Rough figures, taken from calculations and perturbed at random

rhombohedral perovskite LaAlO3, complex of a vacant aluminum site and a vacancy on the oxygen site by approximate HSE06 => neutral binding energy 6.52 eV
hexagonal La2O3 [P-3m1], complex of the O vacancy and a vacant O site by approximate HSE06 => binding energy for v_O(0) + v_O(0) → v_O–v_O(0) -0.27 eV
4H-SiC [P63mc], vacancy left by a missing C atom paired with the C monovacancy at nearest-neighbour distance by approximate HSE06 => binding energy (positive if they attract) (v_C(+2) + v_C(+2) → v_C–v_C(+4)) -1.32 eV
wurtzite GaN, Ge at a Ga site beside F at a N site by approximate HSE06 => +3/+1 level relative to the VBM 0.98 eV
cubic GaSb, nearest-neighbour pair of one Te atom in place of a host Sb atom and H at an interstitial site by approximate HSE06 (remark: the host may rearrange around Te_Sb–H_i(0)) => binding energy (positive if they attract) (between neutral defects) 1.19 eV
α-Al2O3, single F atom replacing O immediately neighbouring substitutional N on the O site by approximate HSE06 => binding energy (positive if they attract) (F_O(+1) + N_O(0) → F_O–N_O(+1)) -0.01 eV
zinc-blende SiGe, single O interstitial as a nearest neighbour of Sb at a site normally held by Si, an ordered alloy by approximate HSE06 => association energy for Sb_Si(+1) + O_i(0) → Sb_Si–O_i(+1) -0.1 eV
monoclinic HfO2 [P21/c], In_Hf-Ta_Hf complex by approximate HSE06 => transition level above valence band (+1/0) 1.09 eV
Ag [Fm-3m], Si migration by the vacancy mechanism, fcc, on Ag's site, paired with a vacancy of Ag by approximate r2SCAN => long-range migration barrier (in all three dimensions) 0.39 eV
diamond (C), Mg at a C site by approximate HSE06 => ε(0/-1) − E_V 1.97 eV
silicon, C-on-Si substitution directly beside one Fe atom in an interstitial position by approximate HSE06 => binding energy (positive if they attract) (C_Si(0) + Fe_i(0) → C_Si–Fe_i(0)) -0.19 eV
wurtzite ZnO [P63mc], Sn substituting for Zn in the first coordination shell of one Sn atom in place of a host Zn atom by approximate HSE06 (remark: Sn_Zn–Sn_Zn(+4) may not be converged) => thermodynamic +4/+2 level above the valence band 1.67 eV